Sc3RuC4/Ga2AsP(110) Schottky junction by ML-r²SCAN => interface energy -0.13 J/m²
AuGa2/ZnSe(001) Schottky junction by ML-r²SCAN => interface energy 0.58 J/m²
Hf5Sn3/3C-SiC(110) Schottky junction by ML-r²SCAN => interface energy 1.54 J/m²
Tl/GaSb(001) Schottky junction by ML-r²SCAN => interface energy 0.45 J/m²
Pt7Cu on 4H-SiC(000-1) by ML-r²SCAN => interface energy -0.69 J/m²
BaGe/3C-SiC(001) Schottky junction by ML-r²SCAN => interface energy 1.66 J/m²
HfSi2/InGaAs2(110) Schottky junction by ML-r²SCAN => interface energy 0.55 J/m²
Y3Ge5/6H-SiC(0001) Schottky junction by ML-r²SCAN => interface energy 1.57 J/m²